Bi2Rb3Cl9 in P-3m1
functional: ML-DFT-HSE06
electronic permittivity: 3.19

Y3LaO6 in Cmc21
functional: ML-DFT-HSE06
electronic permittivity: 3.82